Rough figures, taken from calculations and perturbed at random

- monoclinic HfO2, first-neighbour pair formed by the Al_Hf substitutional defect and the Lu-on-Hf substitution: approximate HSE06 (remark: the host may rearrange around Al_Hf–Lu_Hf(+1); a lower state of Al_Hf–Lu_Hf(+1) may be missing; the host may rearrange around Al_Hf–Lu_Hf(0)) +1/0 level, VBM-referenced 0.59 eV